Estimates, from a fitted model

For each compound: ML-estimated elastic constant C13 [GPa]; ML-estimated Debye characteristic temperature [K]
minrecordite (C2CaO6Zn): 67, 516
Ni0.93Mn0.07O2H2 (P-3m1, #164): 24.5, 486
Fe2P7Ta5: 129, 444
S3Se: 11.5, 168
CoBrF: 11.3, 217
C8Ge9Sm26 (P4/mbm, #127): 42.0, 276
As2Ca3S8: 27.2, 287
F2: 2.73, 157